tetragonal NbTa$_2$B$_2$ (P4/mbm)
functional: ML-r2SCAN, quasi-harmonic to first order
mean linear thermal expansion at 300 K by r2SCAN: 5 10⁻⁶/K

amorphous Sb39P11As23Ge27
functional: ML-r2SCAN+rVV10
remark: a learned potential made the glass
density: 5.4 g/cm³

tetragonal LiEu$_2$Zn (P4/mmm), (100) facet
functional: ML-r²SCAN
work function: 2.9 eV

film of Cu$_2$As on InAlAs$_2$(110)
functional: ML-r2SCAN with HSE06 band edges
remark: this method failed a lab check
electron barrier: 0.6 eV

Ba7ZrTa16O48 (P1), (01-1) surface
functional: ML-r²SCAN
ionization potential: 4.0 eV

CoC$_4$O$_2$H$_4$Se$_2$ homobilayer
functional: ML-r2SCAN+rVV10
remark: this method failed a lab check
work of separation: 0.26 J/m²

In$_{0.75}$Ga$_{0.25}$As$_{0.9375}$Sb$_{0.0625}$–SiGe (Ge fraction 0.375) heterointerface on Ge(110)
functional: ML-HSE06+SOC
remark: this method failed a lab check
electron barrier from the first layer into the second: 0.3 eV

cubic MgZr$_2$Bi$_2$Se$_4$S$_6$ (Fd-3m)
functional: ML-r2SCAN and HSE06
static permittivity: 24

Mn$_3$In/a-ZrO$_2$ interface
functional: ML-r²SCAN
remark: a learned potential made the glass; this method failed a lab check
effective work function: 4.2 eV

FeSiTe homobilayer
functional: ML-r2SCAN+rVV10
remark: this method failed a lab check
work of separation: 0.39 J/m²

orthorhombic Cd$_5$Se$_4$S (Imm2)
functional: ML-r2SCAN+rVV10
remark: without LO-TO splitting
top optical phonon: 265 cm⁻¹

monoclinic Ca$_2$PdSi (P2$_1$/m)
functional: ML-r²SCAN
shear modulus: 21 GPa